Machine-learning estimates, not calculations

compound, space group, system, method, remark, result
α-alumina, R-3c, (Ca_Al–Li_Al) defect complex, estimated HSE06, shallow levels aren't counted, transition level below conduction band (-1/-2) 6.11 eV
monoclinic hafnium oxide, P21/c, Hf-site Y next to a vanadium interstitial defect, surrogate HSE06, shallow levels aren't counted, transition level above valence band (0/-1) 4.24 eV
α-gallium nitride, -, (Cl_N–In_Ga) defect complex, ML-HSE06, -, binding energy (positive if they attract) (Cl_N(+2) + In_Ga(0) → Cl_N–In_Ga(+2)) -0.05 eV
alpha-quartz germanium dioxide, P3121, (Si_O–C_i) defect complex, ML-predicted HSE06, -, binding energy (positive if they attract) (Si_O(+1) + C_i(+2) → Si_O–C_i(+3)) 1.68 eV
wurtzite zinc oxide, -, (Hf_Zn–La_Zn) defect complex, ML-HSE06, -, binding energy (positive if they attract) (Hf_Zn(+2) + La_Zn(+1) + e⁻ → Hf_Zn–La_Zn(+2)) -0.55 eV
4H-silicon carbide, -, "vacancy-assisted diffusion of substitutional Bi on C sites, doubly negative", surrogate r²SCAN, -, migration barrier 4.51 eV
monoclinic zirconia, -, "Si_i migration, doubly positive", ML-estimated r²SCAN, -, migration barrier 2.48 eV
HZO, Pc, "(Ca_Zr–Ti_Zr) defect complex, ordered alloy structure", ML-HSE06, -, binding energy (positive if they attract) (between neutral defects) 0.45 eV